# Learned estimates of DFT results for real and hypothetical materials

Calculations on Na3Sr3Cd (Imm2) with ML-DFT (r2SCAN) yield a density of 2.42 g/cm³.